Wherever a method is named below, the value is a machine-learned estimate of what it would give, not a calculation or measurement. Some random noise has been added.

For the interfacial work of separation of a film of Au(111) on tungsten carbide-type MoC(10-10) with 3.3e14 atoms/cm² of Mg at the interface (remark: not checked against measurements), ML-predicted r2SCAN yields 1.2 J/m2.
The ML-predicted r2SCAN interface segregation energy (referenced to the dopant inside the semiconductor, negative if the best interface site attracts it) for a single Si atom replacing Ge at the interface of Ti5Ge3 on Ge(001) (remark: an idealized interface) is -0.10 eV.
For substitutional Zn on the Ge site and the Co_i defect on neighbouring sites in SiGe, ordered as zinc blende (the real alloy is random), the complex binding energy (sum of the two neutral formation energies minus that of the neutral pair) expected from ML-predicted HSE06 is about 1.6 eV.
For the nearest-neighbour configuration of substitutional Ti and a substitutional S atom in Si (Fd-3m), the neutral-pair binding energy at the ML-predicted HSE06 level of theory is 2.1 eV.
Note that the ML-predicted HSE06 neutral binding energy (referenced to the two isolated neutral defects, positive if pairing is favoured) for the Cr interstitial next to H substituting for O in anatase TiO2 is 1.9 eV.
In the case of the Ta(110)/LiYF4(101) (scheelite structure) interface after the addition of N impurities at 1.1e15 cm⁻² (remark: not checked against measurements), the relaxed work of separation (impurity left on the energetically preferred surface) from ML-predicted r2SCAN is about 0.07 J/m2.
For Zn at an interstitial site at the plane of contact between Ni3Ge and Ge(111) (remark: an idealized interface), the segregation energy (best interface site versus semiconductor bulk, negative values favour pile-up) at the ML-predicted r2SCAN level of theory is about -2.0 eV.
The segregation energy per dopant atom obtained with ML-predicted r2SCAN for one Bi atom in place of a host Si atom at the ScRh/Si(001) interface (remark: an idealized interface) is -1.12 eV.
For Au(111) bonded to rock salt-type VC(001) with 1.00 ML of H in between (remark: not checked against measurements), the ML-predicted r2SCAN work of separation is 0.05 J/m².
With exchange and correlation described by ML-predicted HSE06, the capture energy (drop in energy on adding one neutral interstitial to the neutral cluster) for Ru at an interstitial site held at the Se2V complex in Si (Fd-3m) is 2.1 eV.
We consider an interface holding 6.0 O atoms per square nanometre between Ag(111) and wolframite-type InTaO4(010) (remark: not checked against measurements), for which the ML-predicted r2SCAN relaxed work of separation (impurity left on the energetically preferred surface) is about 0.51 J/m2.
For the bulk-to-interface segregation energy of an interstitial C atom where V meets Si(110) (remark: an idealized interface), ML-predicted r2SCAN yields -2.2 eV.
The ML-predicted HSE06 neutral-pair binding energy for the nearest-neighbour pair of a single Cr atom replacing Si and In at a site normally held by Si in Si is about 0.5 eV.
